ML-PBEsol+U gives Ca6 Mn1 O8 (space group Fm3̄m) a static relative permittivity of 12. ML-r2SCAN predicts that Eu31 V1 (space group P4/mmm) has a shear elastic modulus of 9 GPa.